ML estimates (not simulated directly)

At the ML-r2SCAN+rVV10 shifted to the HSE06 gap level, RbZnBr₃ (Cmc2₁) shows a refractive index for 589 nm light polarised parallel to the c-axis of 1.8.
At the ML-r2SCAN+U+rVV10 shifted to the HSE06 gap level, KCoInCl₆ (C2) shows a refractive index for 589 nm light polarised parallel to the c-axis of 1.7.
According to ML-r2SCAN+U+rVV10 shifted to the HSE06 gap, TlPbNpBr₆ (P3̄1c) has a refractive index for 589 nm light polarised parallel to the c-axis of 2.0.
At the ML-r2SCAN+U shifted to the HSE06 gap level, LiZnScF6 (P42nm) shows a refractive index for 589 nm light polarised parallel to the c-axis of 1.5.
According to ML-r2SCAN+rVV10 shifted to the HSE06 gap, Ra₂CoSiBrN₃ (R3̄m) has a refractive index for 589 nm light polarised parallel to the c-axis of 2.3.
According to ML-r2SCAN shifted to the HSE06 gap, LuScHO₂F (P2₁/c) has a refractive index for 589 nm light polarised parallel to the c-axis of 1.9.
At the ML-r2SCAN shifted to the HSE06 gap + spin-orbit coupling level, Ag₃BiSe₃ (R3̄) shows a refractive index for 589 nm light polarised parallel to the c-axis of 4.5.
According to ML-r2SCAN+rVV10 shifted to the HSE06 gap, KRbY₂Ge₂I₁₂ (P1) has a refractive index for 589 nm light polarised parallel to the c-axis of 2.3.
According to ML-r2SCAN+rVV10 shifted to the HSE06 gap, CsYMgBr₆ (P3̄1c) has a refractive index for 589 nm light polarised parallel to the c-axis of 1.7.
According to ML-r2SCAN shifted to the HSE06 gap, Rb₂ZrSe₃O₁₂ (R3̄m) has a refractive index for 589 nm light polarised parallel to the c-axis of 1.8.
According to ML-r2SCAN shifted to the HSE06 gap, Fr₂LiCoH₆ (P3̄m1) has a refractive index for 589 nm light polarised parallel to the c-axis of 1.8.
At the ML-r2SCAN+rVV10 shifted to the HSE06 gap level, Y₂SiAt₂ (R3̄m) shows a refractive index for 589 nm light polarised parallel to the c-axis of 3.2.
At the ML-r2SCAN shifted to the HSE06 gap level, RbZnHfF₇ (Cmcm) shows a refractive index for 589 nm light polarised parallel to the c-axis of 1.5.
At the ML-r2SCAN+rVV10 shifted to the HSE06 gap level, K₂GeNpBr₆ (R3) shows a refractive index for 589 nm light polarised parallel to the c-axis of 2.0.
At the ML-r2SCAN shifted to the HSE06 gap level, K₂Na₆Tl₄ZnAu₃O₈ (P2₁) shows a refractive index for 589 nm light polarised parallel to the c-axis of 2.4.
At the ML-r2SCAN+rVV10 shifted to the HSE06 gap level, CdPdI₆ (I4̄) shows a refractive index for 589 nm light polarised parallel to the c-axis of 2.6.
According to ML-r2SCAN shifted to the HSE06 gap, Ba₂PdCO₆ (R3̄) has a refractive index for 589 nm light polarised parallel to the c-axis of 2.3.
According to ML-r2SCAN+U+rVV10 shifted to the HSE06 gap, Cs₆MgCdCo₂I₁₄ (Pbam) has a refractive index for 589 nm light polarised parallel to the c-axis of 2.0.
According to ML-r2SCAN shifted to the HSE06 gap + spin-orbit coupling, Al₃Bi₂O₅F₅ (Fmm2) has a refractive index for 589 nm light polarised parallel to the c-axis of 1.9.
According to ML-r2SCAN shifted to the HSE06 gap + spin-orbit coupling, K2PdPo2 (Immm) has a refractive index for 589 nm light polarised parallel to the c-axis of 2.4.
At the ML-r2SCAN shifted to the HSE06 gap level, Sr₂SnS₃ (Immm) shows a refractive index for 589 nm light polarised parallel to the c-axis of 2.7.
According to ML-r2SCAN shifted to the HSE06 gap, CaZnNI (Pnma) has a refractive index for 589 nm light polarised parallel to the c-axis of 2.3.
According to ML-r2SCAN+rVV10 shifted to the HSE06 gap, RbAuH₃ (I4/mmm) has a refractive index for 589 nm light polarised parallel to the c-axis of 2.1.
At the ML-r2SCAN shifted to the HSE06 gap level, GdAcTa₂O₈ (I4̄m2) shows a refractive index for 589 nm light polarised parallel to the c-axis of 2.0.
According to ML-r2SCAN shifted to the HSE06 gap, KPu2HRu4O16 (P21) has a refractive index for 589 nm light polarised parallel to the c-axis of 3.1.
According to ML-r2SCAN+rVV10 shifted to the HSE06 gap, CsRbCeI5Br (Cmce) has a refractive index for 589 nm light polarised parallel to the c-axis of 2.4.
According to ML-r2SCAN+U shifted to the HSE06 gap, SrMoP₄RhO₁₆ (P1̄) has a refractive index for 589 nm light polarised parallel to the c-axis of 2.0.
According to ML-r2SCAN+rVV10 shifted to the HSE06 gap, NaLiAg₆P₂Se₉ (P2₁2₁2₁) has a refractive index for 589 nm light polarised parallel to the c-axis of 3.0.
At the ML-r2SCAN shifted to the HSE06 gap level, Cu₂Te₂O₅I₂ (P4̄) shows a refractive index for 589 nm light polarised parallel to the c-axis of 2.4.
According to ML-r2SCAN+U shifted to the HSE06 gap, NaMn₃Mo₇Pt₂O₂₀ (Pmm2) has a refractive index for 589 nm light polarised parallel to the c-axis of 2.8.
According to ML-r2SCAN+U shifted to the HSE06 gap, KPbCrF₆ (Imma) has a refractive index for 589 nm light polarised parallel to the c-axis of 1.6.
According to ML-r2SCAN+U shifted to the HSE06 gap, Na₂Sr₂CaSnO₆ (Fddd) has a refractive index for 589 nm light polarised parallel to the c-axis of 1.8.